ML-DFT-r2SCAN predicts that CaAlB$_3$O$_7$ (#67) has a modulus of rigidity of 131 GPa.
ML-r2SCAN+rVV10 gives K$_6$Lu$_2$Si$_2$Sb$_6$O$_{13}$ (#7) an effective mass of holes of 0.9 m_0.
ML-r2SCAN with HSE06 band edges predicts that β-Ga$_2$O$_3$(010) with an AuSn overlayer (remark: this method failed a lab check) has an n-type barrier height of 0.8 eV.
ML-HSE06 with spin–orbit coupling gives an In$_{0.5}$Al$_{0.1875}$Ga$_{0.3125}$As/MgTe$_{0.625}$Se$_{0.375}$ heterostructure (substrate: Al$_{0.5625}$Ga$_{0.4375}$Sb(001)) (remark: this method failed a lab check) a ΔE$_v$ (In$_{0.5}$Al$_{0.1875}$Ga$_{0.3125}$As relative to MgSe$_{0.375}$Te$_{0.625}$) of 1.0 eV.
ML-DFT-r2SCAN gives MgIrCuZn (F-43m) an estimated bandgap energy of 0.0 eV.
ML-r2SCAN+rVV10 gives BiHgS$_2$(121) (#62) a surface energy per unit area of 0.4 J m-2.
ML-r2SCAN+rVV10 gives a-Na$_{0.69}$Ta$_{0.26}$Bi$_{0.05}$O$_{1.07}$ (remark: a learned potential made the glass) a formation energy per atom (E$_{form}$) of -2.4 eV atom⁻¹.
ML-DFT-r2SCAN gives RbHf$_3$NbN$_5$ (#160) a modulus of rigidity of 105 GPa.
ML-r2SCAN+rVV10 gives AuSn(10-10) on Ti$_5$Al$_2$C$_3$(0001) (remark: this method failed a lab check) a work of separation of 3.3 J m-2.
ML-r2SCAN+U gives ZnCr$_3$Ge$_2$P$_3$O$_{17}$ (#2) a ΔE$_f$ of -2.2 eV atom⁻¹.
ML-r2SCAN with HSE06 band edges gives an Al$_{\mathrm{i}}$ center in LiAlS$_2$ (#122) (growth conditions most conducive to defect formation) (remark: further charges may be stable) a defect formation energy E^f for a mid-gap Fermi level of 2.4 eV.
ML-DFT-r2SCAN gives Ru$_5$Ga$_6$(110) (#71) an E$_{vac}$ − E$_F$ of 4.7 eV.
ML-DFT-r2SCAN gives gallium phosphide (110) with a Ta$_2$Ni overlayer an interface energy per unit area of 0.6 J m-2.
ML-DFT-r2SCAN gives Nb$_5$TaFe$_5$(001) (#12) an adsorption energy E$_{ads}$ of H at the r2SCAN level of -1.0 eV.
ML-HSE06 with spin–orbit coupling gives a gallium arsenide/Al$_{0.625}$Ga$_{0.375}$As$_{0.625}$P$_{0.375}$ heterostructure (substrate: GaP$_{0.5625}$Sb$_{0.4375}$(001)) (remark: this method failed a lab check) a ΔE$_c$ (Al$_{0.625}$Ga$_{0.375}$As$_{0.625}$P$_{0.375}$ relative to GaAs) of 0.2 eV.
ML-r2SCAN with HSE06 band edges predicts that a Se$_{\mathrm{i}}$ center in TmCuSe$_2$ (#166) (growth conditions most conducive to defect formation) (remark: further charges may be stable) has a defect formation energy E^f for a mid-gap Fermi level of 1.6 eV.